Estimates, from a fitted model

Table. ML-estimated thermal conductivity [W/m·K].
Nd2CrO4 (space group #29) 2.66
RbFe2BiTe5 0.79
AgBiSeCl2 0.408
Ta2PdO6 7.0
SrH2O2 8.1
CdGaInTe4 1.29
Ho1.99Ni0.01O3 8.5
Ca3ScBAs6O21 2.82
Ag12Sb4Te13 0.316
Zr2GeC 25.8
BaAg2SiSe4 0.469
Ba2Ge3 2.60
Y3Ga8P3O24 3.30
Nd2Rh12Sb7 6.5
Tl3SbSe3 0.318
RbPdSb (space group F-43m) 14.8
TiAl2.31In0.69 (space group #139) 34.1
La3AuO6 2.61
EuTl4As2S8 0.53
YbMg2Pb2 8.8
HfNiZn 14.3
LiBrO3 1.43
NdO8V2Y 6.7
SbCl2.99Br0.01 0.67
Sn2Ge 8.1
LaCuPO 2.85
Zr0.9Ni0.1RbSb (space group F-43m) 1.26
YFeSb 3.92
Ca2.66Gd1.34Bi3 1.71
TaTe5 9.1
EuAgAs0.01Sb0.99 (space group #194) 1.40
F (fluorine) 2.33